Estimated by a model fitted to DFT

According to ML-HSE06, interstitial N directly beside Ca on the Hf sublattice in monoclinic HfO2 (P21/c) has a binding energy for Ca_Hf(-2) + N_i(+3) → Ca_Hf–N_i(+1) of 2.37 eV.